These calculated values have been blurred a little, so none is exact.

At the approximate HSE06 hybrid DFT level, the transition level ε(+/-) measured down from the CBM for the Al_Ga–Hᵢ complex in α-GaN is 0.5 eV.
For the V_Hf–V_O complex in HfO₂ (Pca2₁, #29) (remark: the host may rearrange around v_Hf–v_O(0)), the approximate HSE06 hybrid DFT transition level ε(0/2-) measured down from the CBM is about 4.5 eV.
For the transition level ε(3+/2+) measured down from the CBM of the V_Si–Oᵢ complex in β-Si₃N₄ (remark: v_Si–O_i(+2) can rearrange into a lower defect; v_Si–O_i can rearrange into a lower defect), approximate HSE06 hybrid DFT yields about 5.6 eV.
At the approximate HSE06 hybrid DFT level, the transition level ε(0/-) measured down from the CBM for the S_As–V_As complex in cubic GaAs (remark: the host may rearrange around S_As–v_As(0); S_As–v_As(-1) can rearrange into a lower defect; the host may rearrange around S_As–v_As(-1); S_As–v_As can rearrange into a lower defect) is 0.43 eV.
Result for the C_Al–V_O complex in α-Al₂O₃ (remark: C_Al–v_O(+3) may not be converged; C_Al–v_O can rearrange into a lower defect), approximate HSE06 hybrid DFT level, transition level ε(3+/+) measured down from the CBM: about 4.80 eV.
The table lists the approximate HSE06 hybrid DFT transition level ε(0/-) measured down from the CBM for Si vacancy in zinc-blende SiGe (F-43m, an ordered alloy) as 1.18 eV.
The transition level ε(2-/3-) measured down from the CBM for the Ca_Y–Ge_Y complex in cubic Y₂O₃ (Ia-3, #206) (remark: some electrons of Ca_Y–Ge_Y(-3) may be the host's own), according to approximate HSE06 hybrid DFT, is 0.42 eV.
System: the F_O–W_In complex in InGaZnO₄ (P2/m, #10, an ordered alloy) (remark: at or just beyond a band edge in HSE06); functional: approximate HSE06 hybrid DFT; transition level ε(2+/+) measured down from the CBM: 0.6 eV.
For the F_O–N_O complex in m-ZrO₂, the transition level ε(0/-) measured down from the CBM expected from approximate HSE06 hybrid DFT is about 0.03 eV.
Approximate HSE06 hybrid DFT transition level ε(3-/4-) measured down from the CBM for V_Si in 4H-SiC (P6₃mc, #186) (remark: v_Si(-4) may not be converged; v_Si can rearrange into a lower defect): about -0.3 eV.
For a system consisting of Ti on Hf's site next to a vacancy of O in HfSiO4 (I41/amd), the approximate HSE06 hybrid DFT transition level ε(0/-) measured down from the CBM is 4.0 eV.
Our approximate HSE06 hybrid DFT estimate of the transition level ε(6+/5+) measured down from the CBM for the F_O–N_O complex in monoclinic ZrO₂ (remark: F_O–N_O(+6) may not be converged; F_O–N_O(+5) may not be converged) is about 3.7 eV.
For the La_Hf–Hᵢ complex in zircon-type HfSiO₄, we find the approximate HSE06 hybrid DFT transition level ε(+/0) measured down from the CBM to be 6.9 eV.
